Ti₅Ge₃ on an InAs(100) substrate was studied in ML-r2SCAN, where its areal energy density of the interface equals 0.29 J m-2.
Within ML-r2SCAN, LaC₂ on a GaAs(110) substrate is found to have an areal energy density of the interface of -0.37 J m-2.
Within ML-r2SCAN, Re3B on Ge(110) is found to have an areal energy density of the interface of 1.69 J m-2.
Within ML-r2SCAN, V₃Rh on a Si(110) substrate, with Ga segregation is found to have an areal energy density of the interface of 0.35 J m-2.
Within ML-r2SCAN, AuCu on an AlGaN₂(000-1) substrate is found to have an areal energy density of the interface of 1.85 J m-2.
Within ML-r2SCAN, NbPtSi on an InGaAs₂(001) substrate is found to have an areal energy density of the interface of 1.22 J m-2.
TiZn₂ on a GaAs(110) substrate was studied in ML-r2SCAN, where its areal energy density of the interface equals 0.64 J m-2.
Within ML-r2SCAN, ScNi₂ on a ZnO(0001) substrate is found to have an areal energy density of the interface of -3.39 J m-2.
AuGa on a N-terminated diamond(111) substrate was studied in ML-r2SCAN, where its areal energy density of the interface equals 4.29 J m-2.
Mo₃Si on an InAlAs₂(001) substrate was studied in ML-r2SCAN, where its areal energy density of the interface equals 1.49 J m-2.
Within ML-r2SCAN, ScIn₃ on a H-terminated diamond(100) substrate is found to have an areal energy density of the interface of 0.86 J m-2.
AuGa₂ on a GaN(000-1) substrate was studied in ML-r2SCAN, where its areal energy density of the interface equals 1.27 J m-2.
Within ML-r2SCAN, Zr₃Ir on a β-Ga₂O₃(100) substrate is found to have an areal energy density of the interface of -3.93 J m-2.
TaNi₂Ga on a GaSb(100) substrate was studied in ML-r2SCAN, where its areal energy density of the interface equals 0.89 J m-2.
Within ML-r2SCAN, FeAl on a SiGe(100) substrate is found to have an areal energy density of the interface of 0.92 J m-2.
VSb2 on GaAs(001) was studied in ML-r2SCAN, where its areal energy density of the interface equals 0.82 J m-2.
Within ML-r2SCAN, CaAu₅ on an O-terminated diamond(110) substrate is found to have an areal energy density of the interface of 1.45 J m-2.
MgRh on a diamond(111) substrate was studied in ML-r2SCAN, where its areal energy density of the interface equals 3.37 J m-2.
Within ML-r2SCAN, Yb on a diamond(110) substrate is found to have an areal energy density of the interface of 3.35 J m-2.
Within ML-r2SCAN, Pd3B on ZnTe(110) is found to have an areal energy density of the interface of 0.60 J m-2.
Within ML-r2SCAN, Pt₂Si on a GaN(10-10) substrate is found to have an areal energy density of the interface of 1.25 J m-2.
Within ML-r2SCAN, Ti3Pt5 on Cd2SeTe(001) is found to have an areal energy density of the interface of 0.94 J m-2.
Au on Ga2AsP(001) was studied in ML-r2SCAN, where its areal energy density of the interface equals 0.57 J m-2.
TiNi on Si(110) was studied in ML-r2SCAN, where its areal energy density of the interface equals -0.19 J m-2.